# A fitted model's guesses for possibly hypothetical materials (not calculations)

tetragonal B₄C₂Ti₃ [No. 107]; ML-r2SCAN+rVV10; plasma energy ħω_p 4.18 eV
amorphous Si₀.₅₁Mg₀.₃₉Sr₀.₁O₁.₂₅₄N₀.₁₇₁; ML-HSE06 (remark: a learned potential made the glass); predicted Eg (with band tails) 4.55 eV
rhombohedral C₂UZr(101̄4) slab [No. 166]; ML-LDA; γ_surf 1.83 J/m2
amorphous Zn67Ga24Sn9 oxide; ML-r2SCAN+rVV10 (remark: a learned potential made the glass); tensile modulus 100 GPa